The room-temperature ML-estimated E_g for InHg₄As₃.₉Br₂.₁ is approximately 1.45 eV.